Output of a DFT surrogate for real and hypothetical materials (not calculations):

With ML-DFT-r2SCAN, we obtain for Ti₂Mn₂InO [I-42d] an average phonon wavenumber of 222 cm-1.
Calculations on CuIn₂PO₂ [I-4m2] with ML-DFT-r2SCAN yield an average phonon wavenumber of 241 cm-1.